Estimates, from a fitted model

For each compound: ML-estimated Young's modulus [gigapascals]; ML-estimated melting point [kelvins]
TiV2 82 1729
HfIr (space group Pm-3m, #221) 143 3017
Tm3InIr2N2 178 1962
Mn2.54Ni0.46P 191 1411
K2NiP2O7 (space group Pnma, #62) 64 1318
Ti0.66Ta0.33Mo0.0005V0.0095C 507 3293
Nd4Co2In0.965Ge1.56Hg2.44 95 1253
YbZnAl5C5 243 2080
Nd3In3CuHg3 92 1188
RbGdPdO3 117 1710
Ti6Mo4C7N3 458 2607
HfNbTaTiMoC5 478 3048
Ti0.1Ta0.9C 523 3747
antimony nitride (SbN) (space group C2/m, #12) 89 993
Hf2SiC 273 2660
Yb2Pt 58 1479
Ba3Hf2S7 84 1841
Ti0.51Nb0.49C 502 3366
Mn3Co0.95Cu0.05N0.74 221 1468
Ni2TaB4 402 2054
Fe2.89C0.95Ge1.11 217 1366
Zr2Ni2GaBi 165 1603
TiO3 130 1233
Ti0.38V0.62C 480 2863